Output of a DFT surrogate for possibly hypothetical materials (not calculations).

When NaAgSiF6 (P21212) is calculated with ML-r2SCAN, the cohesive energy of the solid is 4.43 eV per atom. When Ca3 Cl8 Rb2 (C2/m) is calculated with ML-r2SCAN shifted to the HSE06 gap + spin-orbit coupling, the birefringence in the long-wavelength limit is 0.0068. We ran ML-r2SCAN on Ge1 Y2 Zn1 (P2₁/m) (remark: probably metallic, and in good metals electrons carry most of the heat) and found that its κ_L,min is 0.747 W m⁻¹ K⁻¹. When the Cu4 Hf1 O4 (011) surface (P2₁/c) (from the bulk band edges) is calculated with ML-HSE06, the electron affinity is 3.40 eV.